Machine-learning estimates, not calculations

* hexagonal tungsten diboride (10-12) grown on tetragonal yttrium phosphate (110): ML-estimated r²SCAN+rVV10 (remark: this method failed a lab check: work of separation) work of separation 0.9 J/m²
* Fd-3m HfW2(111) on Fm-3m ScB12(111): ML-estimated r²SCAN+rVV10 work of separation 8.3 J/m²
* fcc nickel(100) grown on cubic sodium chloride (100): ML-estimated r²SCAN+rVV10 (remark: this method failed a lab check: work of separation) work of separation 0.5 J/m²
* δ-NbN(100) grown on tetragonal Ti<sub>5</sub>Si<sub>4</sub>(001): ML-estimated r²SCAN+rVV10 work of separation 2.6 J/m²
* fcc rhodium(111) grown on trigonal dititanium oxide (01-11): ML-estimated r²SCAN+rVV10 work of separation 5.1 J/m²
* cubic TmAu(110) grown on fcc aluminum(110): ML-estimated r²SCAN+rVV10 work of separation 2.3 J/m²
* trigonal platinum diselenide (0001) grown on cubic zinc selenide (110): ML-estimated r²SCAN+rVV10 (remark: this method failed a lab check: work of separation) work of separation 0.3 J/m²
* hexagonal Ti<sub>2</sub>AlC(0001) grown on rhombohedral boron subphosphide (0001): ML-estimated r²SCAN+rVV10 (remark: this method failed a lab check: work of separation) work of separation 5.8 J/m²
* cubic yttrium monoselenide (100) grown on rutile ruthenium dioxide (101): ML-estimated r²SCAN+rVV10 work of separation 3 J/m²
* hexagonal niobium diboride (10-11) grown on tetragonal tungsten disilicide (101): ML-estimated r²SCAN+rVV10 work of separation 3.7 J/m²
* Pnma PdGe(011) on P4/mmm Sr2Nb5O9(001): ML-estimated r²SCAN+rVV10 work of separation 1.3 J/m²
* fcc platinum(100) grown on Heusler Co<sub>2</sub>MnGe(110): ML-estimated r²SCAN+rVV10 work of separation 4.7 J/m²
* cubic Mo<sub>3</sub>Ga(110) grown on cubic ScPd<sub>3</sub>(111): ML-estimated r²SCAN+rVV10 work of separation 3.7 J/m²
* β-Ta<sub>2</sub>N(10-10) grown on rhombohedral barium hexafluorotitanate (10-10): ML-estimated r²SCAN+rVV10 (remark: this method failed a lab check: work of separation) work of separation 1.1 J/m²
* P63/mmc Os(0001) on P-6m2 WN(10-10): ML-estimated r²SCAN+rVV10 work of separation 3.1 J/m²
* hexagonal beryllium oxide (11-20) grown on trigonal BaMg<sub>2</sub>Bi<sub>2</sub>(0001): ML-estimated r²SCAN+rVV10 work of separation 0.5 J/m²
* hexagonal BaAg<sub>5</sub>(0001) grown on rhombohedral Pt<sub>3</sub>Te<sub>4</sub>(0001): ML-estimated r²SCAN+rVV10 work of separation 1.1 J/m²
* orthorhombic gold(III) oxide (110) grown on tetragonal bismuth oxyselenide (103): ML-estimated r²SCAN+rVV10 work of separation 2.2 J/m²
* hexagonal LaZn<sub>5</sub>(11-21) grown on orthorhombic Pt<sub>2</sub>Ge<sub>3</sub>(201): ML-estimated r²SCAN+rVV10 work of separation 2.4 J/m²
* Heusler Co<sub>2</sub>MnSn(100) grown on fcc silver(100): ML-estimated r²SCAN+rVV10 work of separation 3.2 J/m²
* hcp erbium(0001) grown on cubic hafnium nitride (100): ML-estimated r²SCAN+rVV10 work of separation 2.5 J/m²
* hexagonal pentatitanium trisilicide (10-10) grown on fcc cobalt(110): ML-estimated r²SCAN+rVV10 work of separation 4.7 J/m²
* pyrite-type palladium diantimonide (110) grown on cubic tantalum nitride (100): ML-estimated r²SCAN+rVV10 work of separation 1.7 J/m²
* 1T'-MoTe<sub>2</sub>(001) grown on trigonal tantalum hemicarbide (10-10): ML-estimated r²SCAN+rVV10 work of separation 1.9 J/m²
* CsCl-type TmTl(110) grown on cubic lanthanum aluminate (110): ML-estimated r²SCAN+rVV10 (remark: this method failed a lab check: work of separation) work of separation 2.1 J/m²
* cubic lanthanum nitride (100) grown on cubic copper niobium sulfide (110): ML-estimated r²SCAN+rVV10 work of separation 1 J/m²
* hexagonal Ti<sub>2</sub>AlC(0001) grown on monoclinic scandium niobate (110): ML-estimated r²SCAN+rVV10 (remark: this method failed a lab check: work of separation) work of separation 2.7 J/m²
* α-Pt<sub>2</sub>Si(112) grown on orthorhombic strontium bismuth tantalate (100): ML-estimated r²SCAN+rVV10 (remark: this method failed a lab check: work of separation) work of separation 1.4 J/m²
* Pm-3n V3Si(111) on P-3m1 TiSe2(0001): ML-estimated r²SCAN+rVV10 work of separation 2.1 J/m²
* tetragonal copper aluminum diselenide (110) grown on orthorhombic strontium hafnate (001): ML-estimated r²SCAN+rVV10 work of separation 1.6 J/m²
* rhenium(0001) on a rutile-type iridium oxide (100) substrate: ML-estimated r²SCAN+rVV10 (remark: this method has passed no lab check, and failed one on pairs that react) work of separation 3.8 J/m²
* rhombohedral bismuth(0001) grown on tetragonal CoPt(001): ML-estimated r²SCAN+rVV10 work of separation 2.3 J/m²